Calculated results with some random noise added

Crystal, Space group, Case, Theory, Remark, Result
c-BN, -, complex of Si on the B site and Be on the B site, approximate HSE06, -, "association energy (p-type limit, EF = Ev, energy cost of separating the pair) 0.87 eV"
monoclinic HfO2, P21/c, In on Hf's site next to interstitial H, approximate HSE06, the host may rearrange around In_Hf(+1), "association energy (Fermi level at the host's own trapped hole's level, energy cost of separating the pair) -0.24 eV"
3C-SiC, F-43m, B on C's site next to interstitial H, approximate HSE06, -, "association energy ((B_C–H_i)⁺ formed from B_C⁰ + H_i⁺, energy cost of separating the pair) 0.79 eV"
monoclinic Ga2O3, -, complex of Ti on the Ga site and C on the O site, approximate HSE06, -, trap level Et − Ev (+/3+) 2.02 eV
zinc-blende InP, "F-43m, No. 216", complex of a vacancy on the P sublattice and a vacancy on the In sublattice, approximate HSE06, v_In(0) can rearrange into a lower defect; the host may rearrange around v_In(0); v_In can rearrange into a lower defect, "association energy (p-type limit, EF = Ev, energy cost of separating the pair) 1.79 eV"
cubic BAs, F-43m, Be on B's site next to interstitial H, approximate HSE06, -, "association energy ((Be_B–H_i)²⁻ formed from Be_B⁻ + H_i⁻, energy cost of separating the pair) -0.61 eV"
alpha-Al2O3, -, complex of Si on the Al site and N on the O site, approximate HSE06, some electrons of Si_Al(-3) may be the host's own, "association energy (n-type limit, EF = Ec, energy cost of separating the pair) 0.13 eV"
w-AlN, -, complex of Zn on the Al site and Ca on the Al site, approximate HSE06, -, "association energy ((Ca_Al–Zn_Al)⁻ formed from Ca_Al⁰ + Zn_Al⁻, energy cost of separating the pair) 0.24 eV"
alpha-quartz SiO2, "P3221, No. 154", complex of Sn on the Si site and C on the Si site, approximate HSE06, the host may rearrange around C_Si–Sn_Si(-1), trap level Et − Ev (-/0) 5.4 eV
wurtzite GaN, -, complex of a vacancy on the Ga sublattice and Ca on the Ga site, approximate HSE06, the host may rearrange around Ca_Ga–v_Ga(-1); Ca_Ga–v_Ga can rearrange into a lower defect, trap level Et − Ev (3-/-) 2.12 eV
MgO, "Fm-3m, No. 225", complex of Na on the Mg site and B on the Mg site, approximate HSE06, some electrons of B_Mg(-2) may be the host's own, "association energy (n-type limit, EF = Ec, energy cost of separating the pair) -0.16 eV"